Machine-learning estimates, not calculations

## cubic ScAl3(111) on top of trigonal MgCl2(0001)
ML-estimated r2SCAN+rVV10 results
remark: this method failed a lab check: work of separation
ideal work of separation (W_sep): 0.2 J/m^2

## tetragonal CuInSe2(101) on top of cubic Ge(111)
ML-estimated r2SCAN+rVV10 results
ideal work of separation (W_sep): 1.16 J/m^2

## cubic TiRu(111) on top of hexagonal MoN(11-20)
ML-estimated r2SCAN+rVV10 results
ideal work of separation (W_sep): 4.03 J/m^2

## cubic CoGa(111) on top of hexagonal Os(0001)
ML-estimated r2SCAN+rVV10 results
ideal work of separation (W_sep): 4.63 J/m^2